Estimates, from a fitted model

Columns: ML-estimated Poisson's ratio; ML-estimated T_m [K]; ML-estimated bulk modulus B [GPa]; ML-estimated Debye temperature θ_D [kelvin]
C4Sn2Se13 | 0.29 529 11.6 132
Be0.95Ir0.05 | 0.15 1766 149 912
Li2S0.98Te0.02 | 0.18 1628 39.8 559
Er0.99B0.01 | 0.24 1694 44.0 187
Sr6Ca6Co2Te3O24 | 0.28 1878 123 452
Pd1.98V0.9409Fe0.0291Al1.05 | 0.37 1593 167 266
Ho2MgSi2 | 0.19 1933 83 387
NbOSr | 0.28 1951 104 316